Machine-learning estimates, not calculations

Calculations on P6_3/mmc Ti (0001) with a R-3c Ti2O3 (0001) overlayer with ML-estimated r2SCAN+rVV10 yield an ideal work of separation of 3.63 J/m².